Approximate values from a learned model for real and hypothetical materials (not first-principles results).

With ML-r2SCAN+rVV10 with HSE06 band edges, we obtain for a P-for-S substitution (P_{S}) in orthorhombic SnS (tin sulfide) (Pnma) (under the most favorable growth conditions for the defect) (remark: further charges may be stable) a formation energy ΔEf with the Fermi level at the center of the bandgap of 0.43 eV. With ML-r2SCAN with HSE06 band edges, we obtain for Co on Mg's site in Ra3MgNb2O9 (P-3m1) (in the growth that favours it most) (remark: further charges may be stable) a formation energy ΔEf with the Fermi level at the center of the bandgap of 0.13 eV. With ML-r2SCAN+rVV10 with HSE06 band edges, we obtain for a P-for-Si substitution (P_{Si}) in orthorhombic SiSeS (Cmmm) (under the most favorable growth conditions for the defect) (remark: further charges may be stable) a formation energy ΔEf with the Fermi level at the center of the bandgap of 1.03 eV. Calculations on a Ga-for-Si substitution (Ga_{Si}) in orthorhombic ZnSiN₂ (Pna2₁) (under the most favorable growth conditions for the defect) with ML-r2SCAN with HSE06 band edges (remark: further charges may be stable) yield a formation energy ΔEf with the Fermi level at the center of the bandgap of 0.97 eV. With ML-r2SCAN with HSE06 band edges, we obtain for a Cl-for-O substitution (Cl_{O}) in rhombohedral K₂YScO₄ (potassium yttrium scandium oxide) (R-3m) (under the most favorable growth conditions for the defect) (remark: further charges may be stable) a formation energy ΔEf with the Fermi level at the center of the bandgap of 1.59 eV. With an ML model of the study of a defect (r2SCAN, against HSE06's band edges), we obtain for Nb on W's site in WO3 (Pnma) (remark: further charges may be stable) a ΔEf of the defect at midgap under optimal growth conditions for its formation of 1.43 eV. Calculations on a Zr-for-Sn substitution (Zr_{Sn}) in monoclinic MnSnO₄ (manganese tin oxide) (P2₁/c) (under the most favorable growth conditions for the defect) with ML-r2SCAN with HSE06 band edges (remark: further charges may be stable) yield a formation energy ΔEf with the Fermi level at the center of the bandgap of 0.45 eV. With ML-r2SCAN with HSE06 band edges, we obtain for a Pt-for-B substitution (Pt_{B}) in rhombohedral KZn₂(BO₃)Cl₂ (R32) (under the most favorable growth conditions for the defect) (remark: further charges may be stable) a formation energy ΔEf with the Fermi level at the center of the bandgap of 3.04 eV. Calculations on a Li-on-Se antisite defect (Li_{Se}) in tetragonal Li₂SrSnSe₄ (lithium strontium tin selenide) (I-42m) (under the most favorable growth conditions for the defect) with ML-r2SCAN with HSE06 band edges (remark: further charges may be stable) yield a formation energy ΔEf with the Fermi level at the center of the bandgap of 1.65 eV. With ML-r2SCAN with HSE06 band edges, we obtain for a Mo-for-Ta substitution (Mo_{Ta}) in orthorhombic LaTa₃O₉ (lanthanum tantalum oxide) (Pnma) (under the most favorable growth conditions for the defect) (remark: further charges may be stable) a formation energy ΔEf with the Fermi level at the center of the bandgap of -0.10 eV. With ML-r2SCAN with HSE06 band edges, we obtain for Er vacancy in Er(OH)Se (P213) (in the growth that favours it most) (remark: further charges may be stable) a formation energy ΔEf with the Fermi level at the center of the bandgap of 1.56 eV. Calculations on a Fe-for-Sn substitution (Fe_{Sn}) in tetragonal Ta-Ru-Pt-Sn compound Ta₂RuPtSn₂ (I-42d) (under the most favorable growth conditions for the defect) with ML-r2SCAN with HSE06 band edges (remark: further charges may be stable) yield a formation energy ΔEf with the Fermi level at the center of the bandgap of 3.24 eV. Calculations on Si on Al's site in AgAlS2 (P-4m2) (in the growth that favours it most) with ML-r2SCAN with HSE06 band edges (remark: further charges may be stable) yield a formation energy ΔEf with the Fermi level at the center of the bandgap of 0.69 eV. Calculations on a Cl-on-F antisite defect (Cl_{F}) in monoclinic TlCdCl₂F (P2₁/m) (under the most favorable growth conditions for the defect) with ML-r2SCAN+rVV10 with HSE06 band edges (remark: further charges may be stable) yield a formation energy ΔEf with the Fermi level at the center of the bandgap of 0.57 eV. Calculations on an interstitial Cl atom (Clᵢ) in orthorhombic RaTm₂O₄ (radium thulium oxide) (Cmcm) with an ML model of the study of a defect (r2SCAN, against HSE06's band edges) (remark: further charges may be stable) yield a ΔEf of the defect at midgap under optimal growth conditions for its formation of 4.22 eV. Calculations on Ti on Nb's site in Ba4NbCr3Fe3O20 (P21212) with an ML model of the study of a defect (r2SCAN+rVV10, against HSE06's band edges) (remark: further charges may be stable) yield a ΔEf of the defect at midgap under optimal growth conditions for its formation of 0.15 eV. With ML-r2SCAN+rVV10 with HSE06 band edges, we obtain for a Na-for-Sr substitution (Na_{Sr}) in orthorhombic Sr₃AlAs₃ (strontium aluminum arsenide) (Cmce) (under the most favorable growth conditions for the defect) (remark: further charges may be stable) a formation energy ΔEf with the Fermi level at the center of the bandgap of 0.48 eV. Calculations on a N-for-S substitution (N_{S}) in tetragonal Ag₂CdSnS₄ (silver cadmium tin sulfide) (I-42m) (under the most favorable growth conditions for the defect) with ML-r2SCAN+rVV10 with HSE06 band edges (remark: further charges may be stable) yield a formation energy ΔEf with the Fermi level at the center of the bandgap of 3.61 eV. Calculations on a Cu-for-Co substitution (Cu_{Co}) in hexagonal Nd₃CoGaSe₇ (neodymium cobalt gallium selenide) (P6₃) (under the most favorable growth conditions for the defect) with ML-r2SCAN+rVV10 with HSE06 band edges (remark: further charges may be stable) yield a formation energy ΔEf with the Fermi level at the center of the bandgap of 0.25 eV. Calculations on Sc vacancy in NdSc(BO3)2 (R-3) (in the growth that favours it most) with ML-r2SCAN with HSE06 band edges (remark: further charges may be stable) yield a formation energy ΔEf with the Fermi level at the center of the bandgap of 1.35 eV. Calculations on V on Sn's site in Mg2SnSiN4 (Pc) with an ML model of the study of a defect (r2SCAN+rVV10, against HSE06's band edges, with one trapped carrier's self-interaction removed) (remark: further charges may be stable) yield a ΔEf of the defect at midgap under optimal growth conditions for its formation of 0.70 eV. Calculations on a Mg-for-Ga substitution (Mg_{Ga}) in hexagonal GaVO₃ (gallium vanadium oxide) (P6₃/mmc) (under the most favorable growth conditions for the defect) with ML-r2SCAN with HSE06 band edges (remark: further charges may be stable) yield a formation energy ΔEf with the Fermi level at the center of the bandgap of 0.07 eV. With ML-r2SCAN with HSE06 band edges, we obtain for a S-for-O substitution (S_{O}) in kotoite (Mg₃(BO₃)₂) (under the most favorable growth conditions for the defect) (remark: further charges may be stable) a formation energy ΔEf with the Fermi level at the center of the bandgap of 2.21 eV. Calculations on a Ga-for-Pd substitution (Ga_{Pd}) in monoclinic Ag₂ZnPdS₄ (silver zinc palladium sulfide) (Pc) (under the most favorable growth conditions for the defect) with ML-r2SCAN with HSE06 band edges (remark: further charges may be stable) yield a formation energy ΔEf with the Fermi level at the center of the bandgap of 0.61 eV.